Machine-learning estimates for known or invented materials

a-Hf32.5Al1O66.5 by ML-r2SCAN+rVV10 (remark: a learned potential made the glass) => density 9.39 g/cm³
Cs4RePo2Br2 (Cmmm) by ML-r2SCAN+rVV10 => bulk modulus 14.1 GPa
CRu6Sn2 (Fm-3m) by ML-r2SCAN, quasi-harmonic to first order => mean linear thermal expansion at 300 K by r2SCAN 8.6 10⁻⁶/K
Ge2In3Sr2 (C2/m) by ML-r²SCAN => shear modulus 22.6 GPa
1L SnSe/Nb2CS2 by ML-r2SCAN+rVV10 => unrelaxed work of separation 0.43 J/m²
Ge4O9Sr (P321), vacancy-mediated Sr self-diffusion, ion charge: 2, path: the easiest by ML-r2SCAN on a learned potential's paths => migration barrier 1.54 eV
Pt (001)/TiAl-terminated Ti3AlN (001) interface by ML-r2SCAN+rVV10 (remark: this method failed a lab check) => work of separation 5.42 J/m²
C3HO6Tb (Pnma), H_C–C_H double antisite, charge: 0 by ML-r²SCAN => energy to exchange two nearby atoms 2.37 eV